Estimated by a model fitted to DFT

compound	symmetry	system	theory	remark	result
4H-SiC	-	vacancy-mediated Ba diffusion on the C sublattice, 2+ charge state	surrogate DFT-r2SCAN	-	migration barrier 5.37 eV
InGaZnO4	P2/m, no. 10	N-Sc pair (NO–ScGa), an ordered alloy	ML-DFT-HSE06	shallow levels aren't counted	acceptor ionization energy (0/-) 2.09 eV
beta-Si3N4	P6_3/m, no. 176	B-Zr pair (BSi–ZrSi)	estimated DFT-HSE06	-	association energy for neutral defects (energy cost of separating the pair) 0.45 eV
HfO2	Pca21	La on Hf's site next to interstitial vanadium (V, which isn't a vacancy)	ML-DFT-HSE06	-	association energy for (La_Hf–vanadium_i)′′′′ formed from La_Hf′ + vanadium_i′′′ (energy cost of separating the pair) 0.09 eV
ZnTe	F-43m, no. 216	Be-Nb pair (BeZn–NbZn)	ML-estimated DFT-HSE06	shallow levels aren't counted	(+/0) defect level above the top of the valence band 1.3 eV
zinc-blende GaAs	F-43m, no. 216	Cu-Zr pair (CuGa–ZrGa)	surrogate DFT-HSE06	-	association energy for (Cu_Ga–Zr_Ga)× formed from Cu_Ga′ + Zr_Ga• (energy cost of separating the pair) 0.38 eV
hexagonal La2O3	-	C interstitial migration, neutral charge state	ML-estimated DFT-r2SCAN	-	migration barrier 1.52 eV
wurtzite AlN	P6_3mc, no. 186	B-Cr pair (B_Al–Cr_i)	surrogate DFT-HSE06	shallow levels aren't counted	(2+/+) defect level above the top of the valence band 2.2 eV